The (0001) facet of Ru-Rh compound Ru3Rh in P-6m2 was studied in ML-DFT (r2SCAN), where its *NH3 adsorption energy ΔE from r2SCAN equals -1.03 eV.
The (110) facet of Ca-Cr-Ga compound CaCr2Ga3 in Cmcm was studied in ML-DFT (r2SCAN), where its r²SCAN ΔE_ads(N) equals -0.92 eV.
Within ML-RPBE, the GaInAsP (01-18) surface in R3m is found to have an E_ads of OH (RPBE) of 0.12 eV.
the AgNiCdAlO4 (1-11) surface in P-1 was studied in ML-DFT (r2SCAN), where its r²SCAN ΔE_ads(H) equals -0.66 eV.
Within ML-RPBE, the InAl2As2P (010) surface in Pca2_1 is found to have an E_ads(S) from RPBE of 0.18 eV.
Within ML-RPBE, the (001) surface of YNb2Ge2 in I4/mmm is found to have an E_ads(H) from RPBE of -0.32 eV.
The (110) surface of Gd2Ru2O7 in Fd-3m was studied in ML-RPBE, where its E_ads of OH (RPBE) equals -0.16 eV.
Within ML-RPBE, the (001) facet of Pb2NbO4 (lead niobium oxide) in I4/mmm is found to have an E_ads(H) from RPBE of 0.10 eV.
Within ML-RPBE, the Li8As2Te (013) surface in Immm is found to have an E_ads(H) from RPBE of 0.89 eV.
Within an ML model of the study of adsorption in HSE06+D4 (starting from r2SCAN's structures), the (111) facet of SmTaB4 (samarium tantalum boride) in Pbam is found to have an E_ads(H) from HSE06+D4 of -1.46 eV.
The (001) surface of BaCu6S2 in P4/mmm was studied in ML-RPBE, where its E_ads of CO (RPBE) equals -0.26 eV.
the Ge3Se4 (0001) surface in P-3m1 was studied in an ML model of the study of adsorption in HSE06 (starting from r2SCAN's structures), where its E_ads of CO (HSE06) equals -0.02 eV.
The (102) facet of Mg2Ga2O5 (magnesium gallium oxide) in P2_1/m was studied in ML-DFT (r2SCAN), where its r²SCAN ΔE_ads(H) equals 0.75 eV.
The (010) surface of La5YMg3 in Cm was studied in ML-RPBE, where its E_ads of CO (RPBE) equals -2.22 eV.
The (103) surface of SrLaAg10 in Pmmm was studied in ML-RPBE, where its E_ads(S) from RPBE equals -2.11 eV.
the Hf2HN (10-14) surface in R-3m was studied in ML-BEEF-vdW, on RPBE's structures, where its adsorption energy ΔE_H calculated with the BEEF-vdW functional equals -0.67 eV.
The (001) facet of La-In-Ga compound La9In2Ga in P4/mmm was studied in ML-RPBE, where its E_ads(O) from RPBE equals -2.84 eV.
Within ML-RPBE, the (130) facet of Zr3ZnO (zirconium zinc oxide) in Cmcm is found to have an E_ads(H) from RPBE of -1.03 eV.
The (110) surface of BAs in F-43m was studied in an ML model of the study of adsorption in HSE06+D4 (starting from r2SCAN's structures), where its E_ads(H) from HSE06+D4 equals -0.24 eV.
Within ML-RPBE, the (210) facet of TiGe (titanium germanide) in Pnma is found to have an E_ads(N) from RPBE of -0.33 eV.
Within ML-RPBE, the (10-1) surface of BiSb3Se6 in P21/m is found to have an E_ads of OH (RPBE) of 0.94 eV.
The (105) facet of Cr-Pd-Au compound Cr2Pd2Au in I4mm was studied in an ML model of the study of adsorption in HSE06+D4 (starting from r2SCAN's structures), where its E_ads(H) from HSE06+D4 equals -0.65 eV.
The (10-10) facet of Sc3Se4 (scandium selenide) in P6_3/m was studied in ML-RPBE, where its E_ads(H) from RPBE equals -0.93 eV.
Within an ML model of the study of adsorption in HSE06+D4 (starting from r2SCAN+rVV10's structures), the (11-20) facet of Mn4Fe8SnSi3 (manganese iron tin silicide) in R-3m is found to have a ΔE_ads(CO) at the HSE06-D4 level of -2.45 eV.